ML-r2SCAN with HSE06's shift gives amorphous aluminum silicon boron oxynitride (Si/(Al+Si+B) = 0.25, B/(Al+Si+B) = 0.11, N/(N+O) = 0.1) (remark: a learned potential made the glass; this method failed a lab check) an estimated Tauc gap of 5.8 eV.
ML-r2SCAN meta-GGA gives a neutral Ir vacancy defect (Vac_{Ir}) in LaNiIrSn2 [P4/nmm] (iridium chemical potential at its upper limit) a formation energy E_f of 1.3 eV.
ML-HSE06 hybrid DFT predicts that Sb at the Ge position (Sb_{Ge}) in ordered GeTe0.75Se0.25 [R3m] (remark: further charges may be stable) has a (0/-1) level relative to the valence band maximum of 0.3 eV.
ML-HSE06 hybrid DFT predicts that RbSrAs [P4/nmm] has an estimated E_g of 1.7 eV.
ML-r2SCAN+rVV10 predicts that Zn(0001) with a hexagonal C(0001) overlayer (remark: this method failed a lab check) has a W_sep of 0.4 J m⁻².
ML-PBEsol+U gives Mg3WO6 [R-3] an ion-clamped dielectric constant of 4.1.
ML-r2SCAN with HSE06 band edges gives Li on Sr's site in Sr3(PO4)2 [R-3m] (remark: further charges may be stable) a (0/-1) level relative to the valence band maximum of 1.3 eV.
ML-r2SCAN meta-GGA predicts that Tl2PtThS5 [P21/m] has a formation energy of -1.0 eV atom⁻¹.
ML-r2SCAN+rVV10 predicts that GeAs2Se(010) surface [Pmc21] has a surface energy γ of 0.2 J m⁻².
ML-r2SCAN with HSE06 band edges gives H-terminated diamond(111) covered by Hf3Rh5 (remark: this method failed a lab check) an E_c − E_F at the interface of 4.4 eV.
ML-r2SCAN+rVV10 with HSE06 band edges predicts that Ir(111)/rutile-structured MgF2(110) has an E_c − E_F at the interface of 3.6 eV.
ML-revTPSS gives Ba12IrAu6 [P-421m] an estimated E_g of 0.0 eV.
ML-r2SCAN meta-GGA gives BaCd on amorphous HfO2 with 4.5 O/nm² between them (remark: a learned potential made the glass; this method failed a lab check) a metal gate effective work function of 3.5 eV.
ML-r2SCAN meta-GGA predicts that Ta4Ti3Si2As2C2 [P4mm] has a formation energy of -0.8 eV atom⁻¹.
ML-r2SCAN meta-GGA predicts that SrGeIn2P4 [I-4] (temperature: 300) has a κ_L (avg., isotopically pure, 300 K, r2SCAN-BTE) of 1.7 W/(m·K).
ML-r2SCAN meta-GGA predicts that HfSnO4(100) surface [Pca21] (from the bulk band edges) has an ionization potential (IP) of 7.9 eV.
ML-HSE06 + SOC predicts that an AlxGa1−xAs (x = 0.3125)/In0.1875Ga0.8125As0.75Sb0.25 heterostructure grown on Ge(110) (remark: this method failed a lab check) has a band offset CBM(In0.1875Ga0.8125As0.75Sb0.25) − CBM(Al0.3125Ga0.6875As) of -0.3 eV.
ML-HSE06 hybrid DFT predicts that Li2Th2SiNiS9 [Cm] has an ion-clamped dielectric constant of 6.9.
ML-r2SCAN with HSE06 band edges gives Li on Be's site in BeTe [P63mc] (in the growth that favours it most) (remark: further charges may be stable) an E_form (E_F at midgap) of -0.2 eV.
ML-r2SCAN+rVV10 predicts that TiSb2(112) with a NiSb(0001) overlayer (remark: this method failed a lab check) has a W_sep of 2.6 J m⁻².
ML-r2SCAN meta-GGA predicts that amorphous Hf0.54Ti0.24Nb0.22O2.11 (remark: a learned potential made the glass) has an ε(0) of 22.
ML-HSE06 hybrid DFT gives ScNbO4 [P2/c] an estimated E_g of 5.2 eV.
ML-r2SCAN meta-GGA gives Cd2SeTe(110) covered by VNi2 an interfacial energy per unit area (γ_int) of 1.2 J m⁻².
ML-HSE06 hybrid DFT gives SrSn2O3(111) surface [C2/c] (from the bulk band edges) an ionization potential (IP) of 4.5 eV.